Surrogate-model predictions (not first-principles results):

We ran ML-r2SCAN+U on O5RbTa2 in C2/m and found that its Young's modulus is 123 GPa.

We ran ML-r2SCAN+rVV10 on Ag2Ba in P6/mmm and found that its Young's modulus is 46 GPa.

When Cl3La3Pb in I4_132 is calculated with ML-r2SCAN+rVV10, the Young's modulus is 51 GPa.

We ran ML-r²SCAN on MnSbAsPd in F222 and found that its Young's modulus is 58 GPa.